# Neural-network predictions for known or invented materials (not calculations)

compound; space group; functional; Im ε_inter at ħω = 3 eV
CoNi8Si2; Immm; ML-r2SCAN; 11